At the ML-r²SCAN level, Pt1 Ti1 Zr2 (P4/mmm, tetragonal) shows a Drude plasma energy ħΩ_p of 3.3 eV.